Surrogate-model predictions

[estimated HSE06] wurtzite gallium nitride, interstitial vanadium neighboring a Sc substitutional on Ga (remark: shallow levels aren't counted): triple donor level (+3/+2) above Ev = 1.19 eV
[ML-predicted HSE06] baddeleyite-type hafnia, interstitial H neighboring a Hf antisite on the O site: association energy (Hf_{O} (q = -1) + Hᵢ (q = -1) ⇌ (Hf_{O}–Hᵢ) (q = -2), positive = bound) = 0.77 eV
[ML-predicted HSE06] zinc-blende GaAs (space group F-43m), Al on Ga's site next to Ta on Ga's site: association energy (Al_{Ga} (q = 0) + Ta_{Ga} (q = 0) ⇌ (Al_{Ga}–Ta_{Ga}) (q = 0), positive = bound) = 0.04 eV
[estimated HSE06] beta-silicon nitride, interstitial Fe neighboring a Re substitutional on Si: association energy (Re_{Si} (q = +2) + Feᵢ (q = +1) ⇌ (Re_{Si}–Feᵢ) (q = +3), positive = bound) = -0.91 eV
[ML-HSE06] 4H-SiC (space group P63mc), O on C's site next to Sn on C's site: association energy (O_{C} (q = +2) + Sn_{C} (q = 0) ⇌ (O_{C}–Sn_{C}) (q = +2), positive = bound) = 0.62 eV
[ML-HSE06] periclase (magnesium oxide), Sr substitutional on Mg neighboring an Al substitutional on Mg: association energy (Al_{Mg} (q = +1) + Sr_{Mg} (q = 0) ⇌ (Al_{Mg}–Sr_{Mg}) (q = +1), positive = bound) = 0.06 eV
[surrogate HSE06] alpha-Al2O3 (space group R-3c), Mg on Al's site next to S on O's site (remark: shallow levels aren't counted): donor level (+1/0) above Ev = 2.05 eV
[surrogate HSE06] HfZrO4 (space group Pc), As on O's site next to Ba on Hf's site, an ordered alloy (remark: shallow levels aren't counted): transition level (-1/-3) below Ec = 2.44 eV
[ML-estimated HSE06] diamond-cubic germanium, interstitial Cl neighboring substitutional P (remark: shallow levels aren't counted): double donor level (+2/+1) above Ev = 0.27 eV
[ML-predicted r2SCAN] tetragonal zirconium dioxide, Znᵢ diffusion, q = +2: migration barrier = 1.67 eV
[ML-predicted HSE06] rutile TiO2 (space group P42/mnm), B on Ti's site next to N on O's site (remark: shallow levels aren't counted): transition level (+4/+3) above Ev = 1.71 eV
[ML-HSE06] diamond cubic silicon, interstitial Cu neighboring substitutional Cl: association energy (Fermi level in the middle of the gap, positive = bound) = 0.67 eV
[estimated HSE06] beta-gallium(III) oxide (space group C2/m), interstitial Na neighboring an Ag substitutional on Ga (remark: shallow levels aren't counted): acceptor ionization energy (0/-1) = 1.45 eV
[estimated HSE06] wurtzite ZnO (space group P63mc), Ag on Zn's site next to a vacancy of Zn: association energy (Fermi level in the middle of the gap, positive = bound) = 0.43 eV
[ML-estimated HSE06] bixbyite yttria, vacant Y site neighboring a Mg substitutional on Y: association energy (neutral pair from neutral constituents, positive = bound) = 1.27 eV
[ML-predicted HSE06] ZnSe (space group F-43m), Zr migration by the interstitial mechanism, zinc-blende, charge +1: migration barrier = 1.6 eV
[surrogate HSE06] 2H-tungsten disulfide, Zn substitutional on W neighboring a Ti substitutional on W: association energy (Ti_{W} (q = -1) + Zn_{W} (q = -2) ⇌ (Ti_{W}–Zn_{W}) (q = -3), positive = bound) = -0.63 eV
[ML-predicted HSE06] zinc-blende Si₀.₅Ge₀.₅ (space group F-43m), interstitial Co neighboring a vacant Ge site, alloy with ordered site occupancy: association energy (neutral pair from neutral constituents, positive = bound) = 2.07 eV
[ML-predicted HSE06] hexagonal germania, interstitial Cu neighboring a N substitutional on O: association energy (N_{O} (q = -1) + Cuᵢ (q = +1) ⇌ (N_{O}–Cuᵢ) (q = 0), positive = bound) = 1.65 eV
[surrogate HSE06] C (space group Fd-3m), Be on C's site next to interstitial N: association energy (neutral pair from neutral constituents, positive = bound) = 4.82 eV
[ML-predicted HSE06] α-quartz SiO2 (space group P3221), Hf on Si's site next to S on O's site: association energy (neutral pair from neutral constituents, positive = bound) = 0.08 eV
[ML-HSE06] monoclinic IGZO (InGaZnO₄) (space group P2/m), vacant Ga site neighboring a Si substitutional on Zn, alloy with ordered site occupancy: association energy (Si_{Zn} (q = +2) + Vac_{Ga} (q = -3) ⇌ (Si_{Zn}–Vac_{Ga}) (q = -1), positive = bound) = 2.28 eV
[ML-estimated r2SCAN] hexagonal lanthana, Teᵢ diffusion, q = 0: migration barrier = 0.68 eV
[estimated HSE06] bixbyite In2O3 (space group Ia-3), Ge on In's site next to interstitial Mn: association energy (neutral pair from neutral constituents, positive = bound) = 0.29 eV
[ML-HSE06] zircon-type ZrSiO₄, interstitial vanadium neighboring a Mn substitutional on Zr: association energy (Mn_{Zr} (q = 0) + vanadiumᵢ (q = +2) ⇌ (Mn_{Zr}–vanadiumᵢ) (q = +2), positive = bound) = 1.82 eV
[estimated HSE06] h-boron nitride, Mg substitutional on B neighboring a Ga substitutional on B: association energy (Ga_{B} (q = 0) + Mg_{B} (q = +1) ⇌ (Ga_{B}–Mg_{B}) (q = +1), positive = bound) = 0.81 eV
[ML-estimated HSE06] cubic boron arsenide (space group F-43m), Hf substitutional on B neighboring a Ge substitutional on B (remark: shallow levels aren't counted): donor level (+1/0) above Ev = 1.8 eV
[ML-estimated HSE06] CaF2 (space group Fm-3m), Re on Ca's site next to a vacancy of Ca (remark: shallow levels aren't counted): double acceptor level (-1/-2) above Ev = 7.36 eV
[estimated HSE06] ceria (cerium dioxide), vacant O site neighboring a Si substitutional on O: association energy (Si_{O} (q = -2) + Vac_{O} (q = +1) ⇌ (Si_{O}–Vac_{O}) (q = -1), positive = bound) = 1.06 eV
[estimated r2SCAN] WC-type tantalum nitride, migration of the Sn_{Ta}–Vac_{Ta} pair: migration barrier = 3.6 eV
[ML-estimated HSE06] 2H-tungsten diselenide, Mg substitutional on W neighboring a F substitutional on Se: association energy (Fermi level at the valence band maximum, positive = bound) = 1.56 eV